Q: What does ML-r²SCAN+rVV10 give for CrCd6Si2Ge3P12 in Pnma?
A: The E$_{f}$ is -0.17 eV atom⁻¹.

Task: estimate the ML-r²SCAN+rVV10 result for ScSBr in Pmmn.
Answer: CBM effective mass 1.45 m0

Q: What does ML-r²SCAN+rVV10 give for the (10-1) surface of KH2PO4 in P2/c?
A: The ionization potential is 6.80 eV.

Task: estimate the ML-DFT (r2SCAN) result for amorphous N31Si26B29H14 at 2.541 g/cm³ (remark: a learned potential made the glass).
Answer: static k value 11.1

Task: estimate the ML-r²SCAN+rVV10 result for monolayer WSSe (S side down) on PdTe2.
Answer: energy per unit area to separate the interface into unrelaxed slabs 0.28 J m-2

Task: estimate the ML-DFT (r2SCAN) result for triclinic CdAl$_{2}$SeO$_{6}$ in #2.
Answer: CBM effective mass 1.42 m0

Q: What does ML-DFT (r2SCAN) give for tetragonal LiBa$_{2}$ in #140 (remark: without LO-TO splitting)?
A: The highest phonon wavenumber at q = 0 (without LO–TO splitting) is 230 1/cm.

Q: What does ML-hybrid DFT (HSE06) give for Sr8SiBi2Te3 in C2?
A: The estimated bandgap is 1.55 eV.